The (110) surface of Y3MgC3 (Pm) was studied in ML-DFT-r2SCAN, where its vacuum work function equals 3.15 eV.

Within ML-r²SCAN+rVV10 with HSE06 band edges, the LuTaO$_4$(11$\bar{1}$) (P2/c)/BiOBr(001) (P4/nmm) heterojunction is found to have a band offset VBM(LuTaO$_4$) − VBM(BiOBr) of -0.22 eV.

W(110) on TaN-terminated TaN(0001) (ε-TaN structure) was studied in ML-r²SCAN+rVV10 (remark: this method failed a lab check), where its reversible work per unit area to separate the interface into two free surfaces equals 3.99 J m⁻².

Within ML-HSE06+SOC, the InAsP (P content 12.5%)–In$_{0.25}$Al$_{0.75}$As$_{0.25}$Sb$_{0.75}$ heterointerface, coherently strained to (001)-oriented InP (remark: this method failed a lab check) is found to have a band offset VBM(InAs$_{0.875}$P$_{0.125}$) − VBM(In$_{0.25}$Al$_{0.75}$As$_{0.25}$Sb$_{0.75}$) of -0.38 eV.

tetragonal Ba$_3$Ge$_2$Si$_2$Te (I$\bar{4}$2m, No. 121) was studied in ML-DFT-r2SCAN, where its ion-clamped dielectric constant (r²SCAN) equals 9.0.

Within ML-DFT-r2SCAN, orthorhombic TlMoO$_2$(PO$_4$) (Fddd, No. 70) is found to have a valence-band hole effective mass of 3.3 mₑ.

Within ML-r²SCAN+rVV10, rhombohedral HgSb$_2$F$_{12}$ (R$\bar{3}$, No. 148) is found to have an E$_f$ of -2.32 eV atom⁻¹.

Within ML-r²SCAN+rVV10, orthorhombic CsThTlSe$_3$ (Pbcm, No. 57) is found to have a shear modulus of 13.7 GPa.

Zn0.5625Cd0.4375Se/MgS on InP(001) was studied in ML-HSE06+SOC (remark: this method failed a lab check), where its band offset CBM(MgS) − CBM(Zn$_{0.5625}$Cd$_{0.4375}$Se) equals 1.11 eV.

Within ML-DFT-r2SCAN, HfIr$_3$ in contact with AlGaN$_2$(000$\bar{1}$) is found to have an interfacial energy γ of 1.75 J m⁻².

Within ML-DFT-r2SCAN, tetragonal ScFeIr$_9$Ru (P4/mmm, No. 123) is found to have an ω$_p$ of 4.44 eV.

Within ML-r²SCAN+rVV10, triclinic Sr$_4$B$_6$H$_8$Se$_2$O$_{21}$ (P$\bar{1}$, No. 2) is found to have an average electron effective mass of 4.1 mₑ.

Within ML-DFT-r2SCAN, a neutral germanium vacancy (VGe) in monoclinic Cu$_5$Ge$_2$S$_7$ (Cc, No. 9) (Ge-rich) is found to have a defect formation enthalpy ΔH$_f$ of 2.72 eV.

tetragonal MgSiAs$_2$ (I$\bar{4}$2d, No. 122) (temperature: 300) was studied in ML-r²SCAN+rVV10, where its direction-averaged phonon thermal conductivity of the isotopically pure crystal at 300 K from the Boltzmann transport equation with r2SCAN equals 20.8 W/(m·K).

monoclinic Sc(TeSe$_3$)F (P2$_1$/c, No. 14) (at T = 300 K) was studied in ML-r²SCAN+rVV10, where its isotope-pure lattice thermal conductivity (LTC) equals 1.59 W/(m·K).

Nb(110) on WSi2(001) (molybdenum disilicide structure) was studied in ML-r²SCAN+rVV10 (remark: this method failed a lab check), where its reversible work per unit area to separate the interface into two free surfaces equals 4.50 J m⁻².

the rhombohedral Na$_6$In$_3$FeSn$_3$As (0001) surface (R3m, No. 160) was studied in ML-DFT-r2SCAN, where its γ$_{surf}$ equals 0.31 J m⁻².

Within ML-DFT-r2SCAN, orthorhombic La$_4$Ti$_3$In$_2$Ge (Cmmm, No. 65) is found to have a predicted energy band gap of 0.00 eV.

Within ML-DFT-r2SCAN, orthorhombic Li$_2$PtO$_2$ (Immm, No. 71) is found to have a direction-averaged phonon thermal conductivity of the isotopically pure crystal at 300 K from the Boltzmann transport equation with r2SCAN of 22.1 W/(m·K).

Pb(111) on Sb$_2$O$_3$(100) (valentinite type) was studied in ML-r²SCAN+rVV10 with HSE06 band edges, where its electron Schottky barrier equals 1.09 eV.

ML h-BN on a Ga(010) electrode was studied in ML-r²SCAN+rVV10, where its work per unit area to rigidly separate the interface equals 0.22 J m⁻².

The (1110) surface of Ba2In4Sb5Mo4Pd5 (I-4m2) was studied in ML-RPBE, where its RPBE adsorption energy of O equals -0.74 eV.

tetragonal Sr$_{10}$MgNb$_4$O$_{20}$ (I4/m, No. 87) was studied in ML-DFT-r2SCAN (remark: without LO-TO splitting), where its ω$_{max}$(Γ) equals 778 1/cm.

the orthorhombic ZnTiO$_3$ (100) surface (Ima2, No. 46) (from the bulk band edges) was studied in ML-DFT-HSE06, where its IP equals 7.45 eV.